Predictions of a model fitted to DFT for known or invented materials:

With ML-r2SCAN+rVV10, we obtain for Ga$_3$AlSb$_4$ (#215) a r2SCAN-BTE orientationally averaged lattice thermal conductivity at room temperature in the isotopically pure limit of 37 W m⁻¹ K⁻¹. Calculations on MnN$_2$O$_6$ (#136) (temperature: 300 K) with ML-r2SCAN+U yield a κ$_L$ (isotopically pure) of 2.11 W m⁻¹ K⁻¹. With ML-r2SCAN+rVV10, we obtain for BeCdS2 (R3m) (at 300 K) a κ$_L$ (isotopically pure) of 10.8 W m⁻¹ K⁻¹. Calculations on V$_2$MgO$_5$ (#63) (temperature: 300 K) with ML-r2SCAN+U yield a κ$_L$ (isotopically pure) of 6.4 W m⁻¹ K⁻¹. With ML-r2SCAN, we obtain for Mg2Ge (I-42m) (temperature: 300) a r2SCAN-BTE orientationally averaged lattice thermal conductivity at room temperature in the isotopically pure limit of 5.8 W m⁻¹ K⁻¹. Calculations on BiBaBS$_4$ (#2) with ML-r2SCAN+rVV10 yield a r2SCAN-BTE orientationally averaged lattice thermal conductivity at room temperature in the isotopically pure limit of 0.87 W m⁻¹ K⁻¹. Calculations on MgSi$_2$Se$_5$ (#1) with ML-r2SCAN yield a r2SCAN-BTE orientationally averaged lattice thermal conductivity at room temperature in the isotopically pure limit of 2.54 W m⁻¹ K⁻¹. With ML-r2SCAN+rVV10, we obtain for Np$_4$TeH$_4$Se$_2$S (#2) (temperature: 300 K) a κ$_L$ (isotopically pure) of 4.4 W m⁻¹ K⁻¹. Calculations on K2OsO4 (C2/m) (at 300 K) with ML-r2SCAN yield a κ$_L$ (isotopically pure) of 1.09 W m⁻¹ K⁻¹. Calculations on Mn$_4$Cs$_3$P$_{12}$O$_{36}$ (#8) (temperature: 300 K) with ML-r2SCAN+U yield a κ$_L$ (isotopically pure) of 1.01 W m⁻¹ K⁻¹. With ML-r2SCAN, we obtain for In$_2$CdSe$_2$S$_2$ (#2) (temperature: 300) a r2SCAN-BTE orientationally averaged lattice thermal conductivity at room temperature in the isotopically pure limit of 3.5 W m⁻¹ K⁻¹. Calculations on Ac3YAl6In2N12 (P21/c) (at 300 K) with ML-r2SCAN yield a κ$_L$ (isotopically pure) of 4.0 W m⁻¹ K⁻¹. With ML-r2SCAN, we obtain for Fe$_4$SrBaO$_8$ (#162) (temperature: 300) a r2SCAN-BTE orientationally averaged lattice thermal conductivity at room temperature in the isotopically pure limit of 1.52 W m⁻¹ K⁻¹. With ML-r2SCAN, we obtain for Y$_2$Ca$_2$O$_5$ (#11) (temperature: 300) a r2SCAN-BTE orientationally averaged lattice thermal conductivity at room temperature in the isotopically pure limit of 5.5 W m⁻¹ K⁻¹. With ML-r2SCAN+rVV10, we obtain for Bi$_2$Ba$_2$O$_2$S$_3$ (#12) (temperature: 300 K) a κ$_L$ (isotopically pure) of 1.81 W m⁻¹ K⁻¹. With ML-r2SCAN+rVV10, we obtain for zinc gallium selenide (#82) (temperature: 300 K) a κ$_L$ (isotopically pure) of 9.1 W m⁻¹ K⁻¹. Calculations on ThAgCsTe$_3$ (#63) (temperature: 300 K) with ML-r2SCAN+rVV10 yield a κ$_L$ (isotopically pure) of 1.15 W m⁻¹ K⁻¹. Calculations on CdSrCs$_2$Sb$_2$ (#26) (temperature: 300 K) with ML-r2SCAN+rVV10 yield a κ$_L$ (isotopically pure) of 0.69 W m⁻¹ K⁻¹. With ML-r2SCAN, we obtain for Ga$_2$P$_3$O$_9$Cl$_3$ (#67) (temperature: 300 K) a κ$_L$ (isotopically pure) of 1.78 W m⁻¹ K⁻¹. Calculations on Cd$_2$ZnSe$_3$ (#36) (temperature: 300) with ML-r2SCAN+rVV10 yield a r2SCAN-BTE orientationally averaged lattice thermal conductivity at room temperature in the isotopically pure limit of 4.4 W m⁻¹ K⁻¹. With ML-r2SCAN, we obtain for InH$_2$F (#61) (temperature: 300 K) a κ$_L$ (isotopically pure) of 1.85 W m⁻¹ K⁻¹. With ML-r2SCAN, we obtain for AuLi$_3$S$_2$ (#167) (temperature: 300 K) a κ$_L$ (isotopically pure) of 3.3 W m⁻¹ K⁻¹. With ML-r2SCAN, we obtain for beryllium oxide (#216) (temperature: 300) a r2SCAN-BTE orientationally averaged lattice thermal conductivity at room temperature in the isotopically pure limit of 323 W m⁻¹ K⁻¹. Calculations on MoAgTlS$_4$ (#82) (temperature: 300 K) with ML-r2SCAN+rVV10 yield a κ$_L$ (isotopically pure) of 0.48 W m⁻¹ K⁻¹. With ML-r2SCAN, we obtain for Be$_3$SrGeN$_4$ (#88) a r2SCAN-BTE orientationally averaged lattice thermal conductivity at room temperature in the isotopically pure limit of 7.7 W m⁻¹ K⁻¹. Calculations on KMgCl3 (R-3) (at 300 K) with ML-r2SCAN yield a κ$_L$ (isotopically pure) of 1.34 W m⁻¹ K⁻¹. With ML-r2SCAN, we obtain for LiBiGe3Te5 (Cm) (at 300 K) a κ$_L$ (isotopically pure) of 0.80 W m⁻¹ K⁻¹. Calculations on HgZnSSe (R3m) with ML-r2SCAN+rVV10 yield a r2SCAN-BTE orientationally averaged lattice thermal conductivity at room temperature in the isotopically pure limit of 1.54 W m⁻¹ K⁻¹. Calculations on CrTlGe$_2$O$_6$ (#15) (temperature: 300 K) with ML-r2SCAN+U yield a κ$_L$ (isotopically pure) of 3.14 W m⁻¹ K⁻¹. With ML-r2SCAN+rVV10, we obtain for MnZn$_2$TeSe$_2$ (#62) (temperature: 300 K) a κ$_L$ (isotopically pure) of 6.2 W m⁻¹ K⁻¹. With ML-r2SCAN+U, we obtain for FeB$_4$O$_7$ (#36) (temperature: 300 K) a κ$_L$ (isotopically pure) of 15.9 W m⁻¹ K⁻¹. With ML-r2SCAN, we obtain for ScNbMg$_2$N$_4$ (#31) (temperature: 300 K) a κ$_L$ (isotopically pure) of 34 W m⁻¹ K⁻¹.